Mg₃SrP₈ (P2₁, no. 4) by ML-DD-r2SCANH with spin-orbit coupling => predicted band gap 2.06 eV
SrTe₃Rh₄O₁₂ (Im3̄, no. 204) by ML-hybrid DFT (HSE06) => predicted band gap 1.07 eV
Si₁₃H₁₁CuN₃O₅S (P1, no. 1) by ML-hybrid DFT (HSE06) => predicted band gap 2.34 eV
Ca₂RuOF₆ (Cc, no. 9) by ML-hybrid DFT (HSE06) => predicted band gap 2.20 eV
Sr2PoTe (I-42d) by ML-HSE06+D3 => predicted band gap 2.49 eV
C20H11N3 (P-1) by ML-hybrid DFT (HSE06) => predicted band gap 1.89 eV
barium gadolinium tantalate (R3̄, no. 148) by ML-hybrid DFT (HSE06) => predicted band gap 5.10 eV
YV₂Mo₃O₁₆ (Cmme, no. 67) by ML-hybrid DFT (HSE06) => predicted band gap 1.09 eV
NaTl₃F₆ (Fm3̄m, no. 225) by ML-hybrid DFT (HSE06) => predicted band gap 4.44 eV
SrCa₂Au₆C₆ (P1̄, no. 2) by ML-hybrid DFT (HSE06) => predicted band gap 0.00 eV
K₇Mg₂Cd₂BiAs₄ (Pm, no. 6) by ML-hybrid DFT (HSE06) => predicted band gap 0.86 eV
Li₃Cd₂₈VSe₃₂ (P4̄3m, no. 215) by ML-hybrid DFT (HSE06) => predicted band gap 1.33 eV
LiCd₂AlTe₂S₂ (Pm, no. 6) by ML-hybrid DFT (HSE06) => predicted band gap 1.88 eV
Tl36H30Br2MnO2P2 (P1) by ML-hybrid DFT (HSE06) => predicted band gap 0.99 eV
Ga₂SnO₄F₂ (Pnma, no. 62) by ML-hybrid DFT (HSE06) => predicted band gap 4.06 eV
CoZn₂Se₃ (P3m1, no. 156) by ML-hybrid DFT (HSE06) => predicted band gap 2.36 eV